ML-r²SCAN gives Dy2Mg7In4Ge6 (space group P4/m, No. 83) a σ_abs/V for a small spherical nanoparticle in water at λ = 700–1350 nm of 3.94 μm²/μm³.
ML-r²SCAN predicts that Sc12Co6Bi (space group Im-3) has a σ_abs/V for a small spherical nanoparticle in water at λ = 700–1350 nm of 4.28 μm²/μm³.
ML-r²SCAN predicts that YNi2Si (space group Pnma, No. 62) has a σ_abs/V for a small spherical nanoparticle in water at λ = 700–1350 nm of 4.43 μm²/μm³.
ML-r²SCAN predicts that NpRu6Ga5 (space group Cmmm, No. 65) has a σ_abs/V for a small spherical nanoparticle in water at λ = 700–1350 nm of 6.46 μm²/μm³.